| crystal | symmetry | system | functional | surface energy [J m-2] |
|---|---|---|---|---|
| O1 Si3 Y1(10-10) | P-3m1 | - | ML-r2SCAN+rVV10 | 1.58 |
| Sc6SiTe2 | Pnma | (111) surface | ML-DFT-r2SCAN | 1.10 |